Approximate values from a learned model for possibly hypothetical materials:

ML-r2SCAN+rVV10 run on Ba2B3Bi2 (C2/m) finished: shear modulus = 21.2 GPa
ML-r2SCAN+rVV10 run on RuAl(110)–Hf-terminated orthorhombic perovskite-structured SrHfO3(101) interface (remark: this method failed a lab check) finished: work of separation = 1.62 J/m²
ML-r2SCAN run on Nb5Ir4Se (P4/mmm) finished: energy of formation = -0.57 eV per atom
ML-r2SCAN run on NiTiBa glass (atomic ratio Ni:Ti:Ba = 61:27:12) (remark: a learned potential made the glass; the modulus is about 15% above a fully relaxed glass's) finished: Young's modulus = 64 GPa